ML estimates for known or invented materials:

| Crystal | Space group | Method | Formation energy per atom [eV/atom] |
|---|---|---|---|
| CsInCl4 | I41/a | ML-r2SCAN+rVV10 | -1.79 |
| TlNb12Te16 | Cm | ML-vdW-DF-cx | -0.46 |
| monoclinic GeSeS | C2/c, monoclinic | ML-r2SCAN | -0.32 |
| orthorhombic Sr2Al3Si | Pmm2, orthorhombic | ML-r2SCAN | -0.37 |
| tetragonal BaBe6C2N2 | P-4m2, tetragonal | ML-r2SCAN | -0.54 |
| HfZrCdGe3Se | P4/nmm | ML-r2SCAN | -0.69 |
| cubic Ra2LaFeO6 | Fm-3m, cubic | ML-r2SCAN | -2.60 |
| triclinic MoK2Se | P-1, triclinic | ML-r2SCAN | -0.55 |
| orthorhombic Ru7Nb3O20 | Pmmn, orthorhombic | ML-r2SCAN | -1.71 |
| Nb5Zr2Mo4 | P-62m | ML-r2SCAN | -0.02 |
| trigonal LaTiNbO6 | P312, trigonal | ML-r2SCAN | -3.39 |
| rhombohedral V7Si | R-3m, rhombohedral | ML-r2SCAN | -0.21 |
| tetragonal Ge4ThRu2 | P4_2/mnm, tetragonal | ML-r2SCAN | -0.47 |
| tetragonal CsRb3Ce2USe7 | P-4m2, tetragonal | ML-r2SCAN+rVV10 | -1.80 |
| monoclinic BeScSiN3 | P2_1, monoclinic | ML-r2SCAN | -1.52 |
| hexagonal Sr7La12Zr3Si9O49 | P-6, hexagonal | ML-r2SCAN | -3.53 |
| rhombohedral ZnPb(BO3)2 | R-3, rhombohedral | ML-r2SCANh | -1.94 |
| Ta4Cr3Ge2Te2 | Cmmm | ML-r2SCAN | -0.18 |
| tetragonal ADA (AsH6NO4) | - | ML-r2SCAN+rVV10 | -0.91 |
| tetragonal Cu2MnGaS4 | I-4, tetragonal | ML-r2SCAN | -0.71 |
| triclinic NiPbZrS3 | P-1, triclinic | ML-r2SCAN | -1.10 |
| triclinic Sr4Ca4Co4Mo3WO24 | P-1, triclinic | ML-r2SCAN+U | -2.51 |
| monoclinic Hf3Mg2InCo6 | C2, monoclinic | ML-r2SCAN | -0.19 |
| Zr10H11NO2 | P21 | ML-r2SCAN+rVV10 | -1.06 |